Machine-learning estimates, not calculations

compound & symmetry & system & method & remark & result \\
\hline
β-Ga2O3 & - & Nb on Ga's site next to Y on Ga's site & surrogate HSE06 & shallow levels aren't counted & +1/0 ionization level above the VBM 3.58 eV \\
cubic GaSb & - & one N atom in an interstitial position adjacent to Ca at a site normally held by Ga & ML-HSE06 & - & binding energy evaluated at the valence band's top 0.6 eV \\
diamond cubic Si & Fd-3m & first-neighbour pair formed by the Au-on-Si substitution and a single Co interstitial & estimated HSE06 & - & binding energy (attraction positive) for Au_Si(-1) + Co_i(+1) → Au_Si–Co_i(0) 1.04 eV \\
monoclinic HfO2 & - & complex of an interstitial Cu atom and the Cu interstitial at nearest-neighbour separation & estimated HSE06 & shallow levels aren't counted & thermodynamic +3/+2 level above the valence band 2.18 eV \\
2H-WSe2 & P63/mmc & Li on W's site next to a vacancy of W & estimated HSE06 & - & binding energy (positive if they attract) (between neutral defects) 2.17 eV \\
bixbyite In2O3 & Ia-3 & Se on O's site next to interstitial Cu & ML-HSE06 & shallow levels aren't counted & energy of the +6/+5 transition above the valence band top 0.09 eV \\
beta-Si3N4 & - & phosphorus on the nitrogen site next to interstitial hydrogen & ML-estimated HSE06 & shallow levels aren't counted & transition level above valence band (+1/-1) 3.29 eV \\
monoclinic ZrO2 & - & Y at a Zr site next to Zr replacing an O atom & ML-predicted HSE06 & shallow levels aren't counted & ε(-1/-2) referenced to the valence band edge 4.79 eV \\
Al & Fm-3m & vacancy-mediated Ca_Al (V_Al partner), fcc & ML-r2SCAN & - & kinetic barrier to long-range diffusion 1.24 eV \\
zinc-blende BN & - & complex of Fe on the B site and a Sr_B substitution & ML-estimated HSE06 & - & binding energy in the neutral charge state 1.04 eV \\
quartz-type GeO2 & - & interstitial F next to interstitial Fe & surrogate HSE06 & shallow levels aren't counted & transition level for 0/-1 relative to the VBM 4.65 eV \\
cuprite Cu2O & - & +2 state of Be_i & ML-estimated r2SCAN & - & migration barrier 0.63 eV \\
zinc-blende BAs & - & N_i carrying total charge +3 & estimated HSE06 & - & migration enthalpy 1.53 eV \\
wurtzite BeO & - & nearest-neighbor pair of substitutional Mg on the Be sublattice and Ca substituting for Be & ML-predicted HSE06 & - & binding energy evaluated at the valence band's top -0.04 eV \\
wurtzite ZnO & - & N occupying one O site next to one Cl atom in an interstitial position & ML-HSE06 & shallow levels aren't counted & +1/0 level, VBM-referenced 0.71 eV \\
cubic Sc2O3 & - & Mo_Sc-F_i complex & estimated HSE06 & - & binding energy (positive if they attract) (Mo_Sc(0) + F_i(-1) → Mo_Sc–F_i(-1)) 0.21 eV \\
4H-SiC & - & F at a C site beside Cu replacing a Si atom & ML-predicted HSE06 & - & energy released by the reaction Cu_Si(-3) + F_C(+1) → Cu_Si–F_C(-2) 3.25 eV \\
zinc-blende GaAs & - & K at an interstitial site directly beside the Nb_Ga substitutional defect & surrogate HSE06 & shallow levels aren't counted & ε(+2/+1) above the valence band maximum 0.34 eV \\
sapphire (aluminium oxide) & - & vanadium interstitial defect neighboring a C dopant on an O site & ML-HSE06 & - & binding energy E$_b$ (isolated defects minus complex) for neutral pair from neutral constituents 5.33 eV \\
HfZrO4 & Pc & P on Zr's site next to interstitial H, an ordered alloy & surrogate HSE06 & shallow levels aren't counted & E(+2/0) − E_VBM 3.41 eV \\
SnO2 & P42/mnm & Sb_int^+1, rutile & ML-r2SCAN & - & migration barrier 0.81 eV \\
α-quartz SiO2 & - & one K atom in an interstitial position with a single Cu interstitial as its nearest neighbour & ML-estimated HSE06 & shallow levels aren't counted & 0/-2 level below the conduction band minimum 0.24 eV \\
zinc-blende ZnTe & - & nearest-neighbor pair of a C_i interstitial and S replacing a Te atom & ML-HSE06 & - & binding energy for all-neutral constituents 0.71 eV \\
α-SnO & P4/nmm & Nb_Sn substitutional defect adjacent to one Mg atom in place of a host Sn atom & ML-HSE06 & - & binding energy (Fermi level at the conduction band's bottom) 0.59 eV \\
wurtzite GaN & - & P at a site normally held by N and the Hf-on-Ga substitution on neighbouring sites & estimated HSE06 & - & binding energy when E_F lies at the conduction band's bottom -0.22 eV \\
zircon (ZrSiO4) & - & V_Zr-Cl_i pair & surrogate HSE06 & shallow levels aren't counted & location of ε(-1/-2) above the valence band edge 2.06 eV \\
zinc-blende Si$_{0.5}$Ge$_{0.5}$ & F$\bar{4}$3m & defect pair of S substituting for Si and vanadium in an interstitial position, chemically ordered alloy & ML-HSE & - & binding energy E$_b$ (isolated defects minus complex) for $\mathrm{S_{Si}}^{0}$ + $\mathrm{vanadium_{i}}^{0}$ → ($\mathrm{S_{Si}}$–$\mathrm{vanadium_{i}}$)$^{0}$ 1.08 eV \\
ZnS & - & -1 state of F(S) diffusing via V(S), zinc-blende & estimated HSE06 & - & energy barrier for diffusion (excluding formation) 2.65 eV \\
tetragonal SrTiO3 & - & interstitial F atom carrying total charge +1 & ML-estimated r2SCAN & - & rate-limiting migration barrier 1.7 eV \\
hexagonal La2O3 & - & La-site Cd with an adjacent La vacancy with charge -4 & ML-r2SCAN & - & kinetic barrier to long-range diffusion 1.48 eV \\
anatase TiO2 & I41/amd & one H atom in an interstitial position paired with the Ca_Ti substitutional defect at nearest-neighbour distance & estimated HSE06 & shallow levels aren't counted & +1/-1 level, VBM-referenced 1.18 eV \\
HfSiO4 & I41/amd & complex of B in place of one Hf atom and a Cl interstitial & ML-predicted HSE06 & shallow levels aren't counted & +3/+2 level, VBM-referenced 0.14 eV \\